Machine-learning estimates for known or invented materials:

[ML-r2SCAN meta-GGA] a-MoWNiSi (atomic ratio Mo:W:Ni:Si = 53:14:9:24) (remark: a learned potential made the glass): material density = 10.03 g/cm^3
[ML-r2SCAN meta-GGA] non-crystalline CoB (atomic ratio Co:B = 48:52) (remark: a learned potential made the glass): material density = 7.19 g/cm^3
[ML-r2SCAN+rVV10] amorphous Al81Sn19 oxide (remark: a learned potential made the glass): material density = 4.08 g/cm^3
[ML-r2SCAN+rVV10] non-crystalline Si21.5La8.3Ti4.9O65.3 (remark: a learned potential made the glass): material density = 3.62 g/cm^3
[ML-r2SCAN+rVV10] non-crystalline Si2P3 (remark: a learned potential made the glass): material density = 3.04 g/cm^3
[ML-r2SCAN meta-GGA] amorphous Co71B24Cr5 (remark: a learned potential made the glass): material density = 8.14 g/cm^3
[ML-r2SCAN meta-GGA] a-HfCu (atomic ratio Hf:Cu = 53:47) (remark: a learned potential made the glass): material density = 12.33 g/cm^3
[ML-r2SCAN+rVV10] non-crystalline Zr21.8Hf13.7Y3.5O30.5N30.5 (remark: a learned potential made the glass): material density = 7.09 g/cm^3
[ML-r2SCAN meta-GGA] amorphous Mg48Fe38Zr14 (remark: a learned potential made the glass): material density = 4.16 g/cm^3
[ML-r2SCAN+rVV10] non-crystalline GaSiTeS (atomic ratio Ga:Si:Te:S = 49:10:33:8) (remark: a learned potential made the glass): material density = 4.97 g/cm^3
[ML-r2SCAN+rVV10] non-crystalline Zr17.2Bi14.7Ge2.9Ti1.1O64.2 (remark: a learned potential made the glass): material density = 6.72 g/cm^3
[ML-r2SCAN+rVV10] non-crystalline LaGeTe (atomic ratio La:Ge:Te = 14:60:26) (remark: a learned potential made the glass): material density = 5.60 g/cm^3
[ML-r2SCAN+rVV10] amorphous Hf67Zr19Sc14 oxide (remark: a learned potential made the glass): material density = 8.07 g/cm^3
[ML-r2SCAN+rVV10] amorphous Ge64W22Si14 oxide (remark: a learned potential made the glass): material density = 3.97 g/cm^3
[ML-r2SCAN+rVV10] amorphous Sb49Te28Se23 (remark: a learned potential made the glass): material density = 5.72 g/cm^3
[ML-r2SCAN meta-GGA] amorphous Si61B39 (remark: a learned potential made the glass): material density = 4.08 g/cm^3
[ML-r2SCAN+rVV10] non-crystalline Zr27.3Ti6O66.7 (remark: a learned potential made the glass): material density = 5.27 g/cm^3
[ML-r2SCAN+rVV10] non-crystalline Ti18.6La6.6Al4.8Nb4.5O65.5 (remark: a learned potential made the glass): material density = 4.54 g/cm^3
[ML-r2SCAN+rVV10] non-crystalline LuTe (atomic ratio Lu:Te = 45:55) (remark: a learned potential made the glass): material density = 7.98 g/cm^3
[ML-r2SCAN+rVV10] non-crystalline La43O42.2N14.8 (remark: a learned potential made the glass): material density = 6.07 g/cm^3
[ML-r2SCAN+rVV10] amorphous P60La40 oxide (remark: a learned potential made the glass): material density = 4.24 g/cm^3
[ML-r2SCAN+rVV10] non-crystalline Si25.9B6.9Ge1.7O65.5 (remark: a learned potential made the glass): material density = 2.21 g/cm^3
[ML-r2SCAN+rVV10] non-crystalline GeAsSbB (atomic ratio Ge:As:Sb:B = 41:19:12:28) (remark: a learned potential made the glass): material density = 5.17 g/cm^3
[ML-r2SCAN+rVV10] amorphous Fe57Ca37Al6 oxynitride with 46% N (remark: a learned potential made the glass): material density = 4.11 g/cm^3